Machine-learning estimates, not calculations

Formula  Symmetry  Case  Method  Result
diamond cubic Si  Fd-3m  vacancy of Si next to interstitial Ni  ML-estimated hybrid DFT (HSE06)  pair binding energy ((V_Si–Ni_i) (q = -1) formed from V_Si (q = -1) + Ni_i (q = 0), positive means attraction) 1.48 eV
aluminium nitride  -  substitutional indium on the aluminum site neighboring lithium in an interstitial position (In_Al–Li_i)  estimated hybrid DFT (HSE06)  pair binding energy (Fermi energy at mid-gap, positive means attraction) 0.08 eV